Estimates for ideal, clean interfaces

Fm3̄m Ca (110)/I4̄2d ZnSnP₂ (110); ML-r2SCAN+rVV10 (remark: this method failed a lab check: work of separation); work of separation: 2.41 J/m^2
Fm3̄m Cu (100)/P4/mmm MnPd (001); ML-r2SCAN+rVV10; work of separation: 3.02 J/m^2
Pm3̄m Sc₃InN (110)/P3₁12 V₆C₅ (0001); ML-r2SCAN+rVV10; work of separation: 3.18 J/m^2
Pnnm Pd2B(010) on P63/mmc Ti(10-10); ML-r2SCAN+rVV10; work of separation: 4.18 J/m^2
Rh (001) bonded to ε-TaN-structured TaN (101̄1); ML-r2SCAN+rVV10 (remark: this method has passed no lab check, and failed one on pairs that react); work of separation: 4.21 J/m^2
Cmce Ga (001)/Fdd2 TiP₂S₆ (100); ML-r2SCAN+rVV10 (remark: this method failed a lab check: work of separation); work of separation: 0.4 J/m^2
P4/mmm Ba2Nb5O9(001) on Pm-3m BaMoO3(100); ML-r2SCAN+rVV10; work of separation: 3.06 J/m^2
Pmc21 AlInN2(100) [wurtzite (11-20)] on I4/mmm SrO2(001); ML-r2SCAN+rVV10; work of separation: 1.05 J/m^2
P6₃/mmc K₃As (0001)/Fd3̄m ZnAl₂O₄ (111); ML-r2SCAN+rVV10; work of separation: 2.23 J/m^2
P6₃/mmc Ti₂GaC (0001)/Cmcm SrSn (010); ML-r2SCAN+rVV10; work of separation: 1.77 J/m^2
I4mm Pb₂ZrTiO₆ (110) [perovskite (100)]/Amm2 BaTiO₃ (100); ML-r2SCAN+rVV10; work of separation: 2.46 J/m^2
Pm3̄m RuAl (110)/P4/nmm PbClF (001); ML-r2SCAN+rVV10 (remark: this method failed a lab check: work of separation); work of separation: 0.76 J/m^2
Fm3̄m Ir (110)/Pnma SrRuO₃ (010); ML-r2SCAN+rVV10; work of separation: 3.7 J/m^2
P6₃/mmc Cr₂AlC (0001)/P6/mmm YCo₅ (0001); ML-r2SCAN+rVV10; work of separation: 5.31 J/m^2
P6₂22 NbGe₂ (101̄0)/I4̄3d Cu₁₅Si₄ (110); ML-r2SCAN+rVV10; work of separation: 3.11 J/m^2
Rh(111) on B-ended MgB2(0001) (aluminium diboride structure); ML-r2SCAN+rVV10 (remark: this method has passed no lab check, and failed one on pairs that react); work of separation: 5.35 J/m^2
Immm LiC (011)/Fm3̄m RbF (100); ML-r2SCAN+rVV10; work of separation: 0.33 J/m^2
P6₄22 TaSi₂ (0001)/Fm3̄m RbH (100); ML-r2SCAN+rVV10 (remark: this method failed a lab check: work of separation); work of separation: 1.2 J/m^2
P-3m1 Sb2Te(0001) on Fd-3m Si(110); ML-r2SCAN+rVV10 (remark: this method failed a lab check: work of separation); work of separation: 0.98 J/m^2
I4/mcm W₅Si₃ (100)/I4̄2d SiO₂ (001); ML-r2SCAN+rVV10 (remark: this method failed a lab check: work of separation); work of separation: 2.16 J/m^2
P6/mmm MgB₂ (101̄0)/Fm3̄m Au (100); ML-r2SCAN+rVV10; work of separation: 2.61 J/m^2
C2/c LaNbO₄ (010)/Cmcm Ta₃N₅ (110); ML-r2SCAN+rVV10; work of separation: 1.43 J/m^2
Sr (111) bonded to ZrC (110); ML-r2SCAN+rVV10 (remark: this method has passed no lab check, and failed one on pairs that react); work of separation: 2.39 J/m^2
P6₃/mmc Ti₃SiC₂ (101̄2)/Cmc2₁ WP₂ (010); ML-r2SCAN+rVV10; work of separation: 2.09 J/m^2
P4₂/mnm CoGa₃ (001)/Pmn2₁ Cu₂ZnSiS₄ (110); ML-r2SCAN+rVV10 (remark: this method failed a lab check: work of separation); work of separation: 1.05 J/m^2
P4/mmm NbRu(111) on Pm-3m VTc(111); ML-r2SCAN+rVV10; work of separation: 5.13 J/m^2
I4/mcm Ir₃Si (001)/Pnma NiSi (001); ML-r2SCAN+rVV10; work of separation: 4.6 J/m^2
P4/mmm NbIr (110)/Fm3̄m NiSi₂ (111); ML-r2SCAN+rVV10; work of separation: 3.78 J/m^2
Fd3̄m Ti₂C (100)/Fm3̄m Ni (110); ML-r2SCAN+rVV10; work of separation: 3.98 J/m^2
Ga (010) bonded to BeO (101̄0); ML-r2SCAN+rVV10 (remark: this method failed a lab check: a work of adhesion's change between two substrates); work of separation: 0.37 J/m^2
Pm-3n Nb3Sn(100) on Fd-3m LaPt2(100); ML-r2SCAN+rVV10; work of separation: 3.78 J/m^2
Fm3̄m LaSb (100)/P4₁32 Mo₃Al₂C (110); ML-r2SCAN+rVV10; work of separation: 1.95 J/m^2